Output of a DFT surrogate for possibly hypothetical materials

[ML-r2SCAN meta-GGA] amorphous Mg74Si19Hf7 oxide (remark: a learned potential made the glass): total dielectric constant (electronic + ionic) = 9.9
[ML-r2SCAN meta-GGA] amorphous Hf39Al36Si25 oxynitride with 21% N (remark: a learned potential made the glass): total dielectric constant (electronic + ionic) = 12.3
[ML-r2SCAN meta-GGA] amorphous Sn42Ga40Si18 oxide (remark: a learned potential made the glass): total dielectric constant (electronic + ionic) = 11.3
[ML-r2SCAN meta-GGA] glassy Si₀.₆₅B₀.₂₃Zr₀.₁₂O₀.₉₄₂N₀.₆₂₈ (remark: a learned potential made the glass): total dielectric constant (electronic + ionic) = 6.75
[ML-r2SCAN meta-GGA] amorphous Zr48Ba41Ti11 oxide (remark: a learned potential made the glass): total dielectric constant (electronic + ionic) = 17.5
[ML-r2SCAN meta-GGA] glassy 56HfO₂-37SrO-7TiO₂ (mol%) (remark: a learned potential made the glass): total dielectric constant (electronic + ionic) = 15.9
[ML-r2SCAN meta-GGA] glassy 53.8Y₂O₃-46.2SrO (mol%) (remark: a learned potential made the glass): total dielectric constant (electronic + ionic) = 16.3
[ML-r2SCAN meta-GGA] glassy 22.4In₂O₃-40.8ZnO-27.6SiO₂-9.2Ga₂O₃ (mol%) (remark: a learned potential made the glass): total dielectric constant (electronic + ionic) = 11.6
[ML-r2SCAN meta-GGA] glassy 50.9HfO₂-24.2La₂O₃-24.8ZrO₂ (mol%) (remark: a learned potential made the glass): total dielectric constant (electronic + ionic) = 22.6
[ML-r2SCAN meta-GGA] amorphous Si64B29Al7 oxynitride with 19% N (remark: a learned potential made the glass): total dielectric constant (electronic + ionic) = 4.43
[ML-r2SCAN meta-GGA] amorphous Co74Nb26 oxide (remark: a learned potential made the glass): total dielectric constant (electronic + ionic) = 16.8
[ML-r2SCAN meta-GGA] glassy Sb₂₅As₁₀In₆Se₅₉ (remark: a learned potential made the glass): total dielectric constant (electronic + ionic) = 23.6
[ML-r2SCAN meta-GGA] glassy 24.2La₂O₃-36CaO-26.1WO₃-13.7TiO₂ (mol%) (remark: a learned potential made the glass): total dielectric constant (electronic + ionic) = 18.2
[ML-r2SCAN meta-GGA] amorphous Si53Hf47 oxynitride with 20% N (remark: a learned potential made the glass): total dielectric constant (electronic + ionic) = 10.8
[ML-r2SCAN meta-GGA] amorphous Zn65W20Zr15 oxide (remark: a learned potential made the glass): total dielectric constant (electronic + ionic) = 15.5
[ML-r2SCAN meta-GGA] glassy 42.1WO₃-40.9TiO₂-17La₂O₃ (mol%) (remark: a learned potential made the glass): total dielectric constant (electronic + ionic) = 18.7
[ML-r2SCAN meta-GGA] amorphous Y69Zr15Fe10W6 oxide (remark: a learned potential made the glass): total dielectric constant (electronic + ionic) = 19.6
[ML-r2SCAN meta-GGA] amorphous Al77Ge16B7 oxide (remark: a learned potential made the glass): total dielectric constant (electronic + ionic) = 8.4
[ML-r2SCAN meta-GGA] glassy 50.9SiO₂-21.2Nb₂O₅-27.9TiO₂ (mol%) (remark: a learned potential made the glass): total dielectric constant (electronic + ionic) = 11.3
[ML-r2SCAN meta-GGA] glassy 60.5TeO₂-16.3Ga₂O₃-23.3SiO₂ (mol%) (remark: a learned potential made the glass): total dielectric constant (electronic + ionic) = 12.4
[ML-r2SCAN meta-GGA] amorphous Ta60La24Hf16 oxide (remark: a learned potential made the glass): total dielectric constant (electronic + ionic) = 19.9
[ML-r2SCAN meta-GGA] glassy Nb₄₂Te₅₈ (remark: a learned potential made the glass): total dielectric constant (electronic + ionic) = 20.0
[ML-r2SCAN meta-GGA] glassy Si₀.₉₄La₀.₀₆O₀.₅₇₁N₀.₉₃₂ (remark: a learned potential made the glass): total dielectric constant (electronic + ionic) = 8.2
[ML-r2SCAN meta-GGA] amorphous In85Co11Ta4 oxide (remark: a learned potential made the glass): total dielectric constant (electronic + ionic) = 16.7